Estimates from a network trained on simulations for materials that may not exist (not calculations):

LaMg7Al5 (Imm2) by ML-r²SCAN => E_f -0.12 eV per atom
tetragonal HoPSeS₃ (P4̄) by ML-HSE06+D3 => E_f -1.11 eV per atom
rhombohedral Mg₂Ga₃VS₈ (R3̄m) by ML-r²SCAN => E_f -1.09 eV per atom
BaGaAs (P4/nmm) by ML-r2SCAN+rVV10 => E_f -0.87 eV per atom